amorphous Ta68Zn32 oxide / ML-r2SCAN+rVV10 (remark: a learned potential made the glass) / tensile modulus 93 GPa
glassy 72.6Y<sub>2</sub>O<sub>3</sub>–16Na<sub>2</sub>O–11.3CaO (mol%) / ML-r2SCAN+rVV10 (remark: a learned potential made the glass) / tensile modulus 93 GPa